Estimated by a model fitted to DFT

estimated r2SCAN predicts that Hf interstitial in charge state +4 in zinc-blende CdTe has a long-range migration barrier of 1.48 eV.
surrogate HSE06 gives Se on the Te site paired with a Te vacancy in charge state -2 in zinc-blende ZnTe a migration enthalpy of 2.33 eV.